Surrogate-model predictions

Na(110)/Pd2Si(10−11) by surrogate r2SCAN+rVV10 (remark: this method has passed no lab check, and failed one on pairs that react) -> work of separation 1.54 J/m²
P-62m Pd2Si(11-21) on Pm-3m ScPt3(111) by surrogate r2SCAN+rVV10 -> work of separation 3.54 J/m²
BaTe2(112) covered by CuAu(110) by surrogate r2SCAN+rVV10 (remark: this method failed a lab check: work of separation) -> work of separation 1.16 J/m²
K3OI(110) covered by LuNiSb(110) by surrogate r2SCAN+rVV10 -> work of separation 0.83 J/m²